Approximate values from a learned model for possibly hypothetical materials (not simulated directly).

Ca2GeO4Zn (Pc, #7)
functional: ML-r²SCAN+rVV10
remark: without LO-TO splitting
highest Γ-point phonon frequency: 668 cm⁻¹

SbSe3Y (P2_1/c, #14)
functional: ML-r²SCANh
remark: without LO-TO splitting
highest Γ-point phonon frequency: 236 cm⁻¹

MnRaSrTe3 (Cmcm, #63)
functional: ML-r²SCAN+rVV10
remark: without LO-TO splitting
highest Γ-point phonon frequency: 189 cm⁻¹

In2MnNb2S6 (P1, #1)
functional: ML-DFT (r2SCAN)
remark: without LO-TO splitting
highest Γ-point phonon frequency: 377 cm⁻¹

Ba3F20Hf2Sr3 (Cmcm, #63)
functional: ML-DFT (r2SCAN)
remark: without LO-TO splitting
highest Γ-point phonon frequency: 531 cm⁻¹

AsCuHf (P4/nmm, #129)
functional: ML-DFT (r2SCAN)
remark: without LO-TO splitting
highest Γ-point phonon frequency: 227 cm⁻¹

Ba4CrO8Ta (Cmmm, #65)
functional: ML-r²SCAN+U
remark: without LO-TO splitting
highest Γ-point phonon frequency: 746 cm⁻¹

Al5Ni2Sr (Immm, #71)
functional: ML-DFT (r2SCAN)
remark: without LO-TO splitting
highest Γ-point phonon frequency: 400 cm⁻¹